We used a machine-learned model to estimate what the named method would give for every value below; these are not calculations or measurements. Some random noise has been added.

Within estimated r2SCAN, the interface segregation energy for interstitial N placed at the BeAu-on-Si(001) interface (remark: an idealized interface) comes to -1.8 eV.
Density functional theory with estimated r2SCAN puts the interface segregation energy for the In_Ge substitutional defect at the buried interface of Pd2Si-covered Ge(111) (remark: an idealized interface) at -1.4 eV.
With exchange and correlation described by estimated r2SCAN, the minimum segregation energy (interface minus semiconductor interior, at the most favourable site) for Mo3Ge on Si(111) with a single P atom replacing Si at the interface (remark: an idealized interface) is -1.0 eV.
We consider the Bi_Si substitutional defect sitting between the ErAs (rock salt) film and the Si(001) surface (remark: an idealized interface), for which the estimated r2SCAN bulk-to-interface transfer energy (dopant energy at the best interface site minus that in the semiconductor) is -2.2 eV.
The segregation energy (best interface site versus semiconductor bulk, negative values favour pile-up) obtained with estimated r2SCAN for the YRh5 (relaxed from COD 1523668)/Si(110) heterointerface hosting a single Ti interstitial (remark: an idealized interface) is about -2.45 eV.
This section concerns the ScRh3/SiGe(001) interface with Be on a host lattice site (remark: an idealized interface), whose segregation energy (energy change on moving the dopant from inside the semiconductor to its most stable interface site) in estimated r2SCAN is -0.7 eV.
In estimated r2SCAN, the segregation energy (minimum dopant energy over interface sites minus its energy within the semiconductor) associated with an extra S atom between lattice sites at the interface between PtGe and Si(001) (remark: an idealized interface) is -3.3 eV.
As for Si on a host lattice site at the boundary between Ge(111) and a film of Zr2Rh (remark: an idealized interface), the dopant segregation energy (best interface site relative to the semiconductor interior, negative if the interface is preferred) with estimated r2SCAN comes out at -0.2 eV.
Within estimated r2SCAN, the best-site segregation energy for Sc at an interstitial site placed at the amorphous AlLaO3-on-Ge(001) interface (remark: an idealized interface; a learned potential made the glass) comes to -4.6 eV.
Using estimated r2SCAN, we find that the dopant segregation energy (positive if the dopant prefers the semiconductor interior to every interface site) for amorphous Ta0.9Nb0.1O2.5 on Si(001) with an interstitial C atom at the interface (remark: an idealized interface; a learned potential made the glass) is -0.04 eV.
In estimated r2SCAN, the dopant segregation energy associated with one B atom in place of a host Si atom at the plane of contact between ZrNi2Si2 and Si(001) (remark: an idealized interface) is -0.7 eV.
